Surrogate-model predictions

ML-predicted HSE06 predicts that Pd in place of one C atom paired with Si substituting for C in 4H-SiC has a binding energy (Fermi level at mid-gap) of 0.41 eV.
surrogate HSE06 predicts that interstitial F next to interstitial N in monoclinic HfO2 [P21/c] (remark: shallow levels aren't counted) has a 0/-2 charge-state transition energy above the VBM of 2.96 eV.